Surrogate-model predictions for possibly hypothetical materials

ML-r²SCAN run on glassy In7Ge5Se88 (remark: a learned potential made the glass) finished: ε(0) = 10.4
ML-r²SCAN+rVV10 run on K2Yb2WCl10 in P21/m, temperature: 300 finished: r2SCAN-BTE orientationally averaged lattice thermal conductivity at 300 K in the isotopically pure limit = 0.58 W m-1 K-1
ML-r²SCAN run on Hf2ZrZn3 in #123 finished: bulk modulus B_0 = 121 GPa
ML-r²SCAN+rVV10 run on C6H9N3S3 in #176 finished: predicted band gap = 3.34 eV
ML-r²SCAN run on MgSb2 in I4122 finished: high-frequency dielectric constant ε_∞ = 12.8
an ML model of a learned potential run on glassy (SiO2)0.827(MgO)0.153(Ta2O5)0.02 finished: mass density = 2.50 g cm⁻³
ML-r²SCAN+rVV10 run on ZnPb3S4 in #121 finished: bulk modulus B_0 = 45.7 GPa
ML-r²SCAN+rVV10 run on Sr(111)/spinel-structured ZnGa2O4(001) interface (remark: this method failed a lab check) finished: W_sep = 1.89 J/m^2
ML-r²SCAN+rVV10 run on Ag2SiTe3 in #44, neutral Te vacancy, Te-rich finished: defect formation energy = 1.22 eV
ML-HSE06 run on CaGe4O9 in C2, Co on Ge's site (remark: further charges may be stable) finished: (+/0) donor level above the valence band = 0.89 eV
ML-r²SCAN run on Ti2Fe4AlSb in #123 finished: shear modulus μ = 144 GPa
ML-r²SCAN with HSE06's shift run on glassy Hf0.73Zr0.27O1.357N0.429 (remark: a learned potential made the glass; this method failed a lab check) finished: predicted optical band gap (Tauc) = 3.67 eV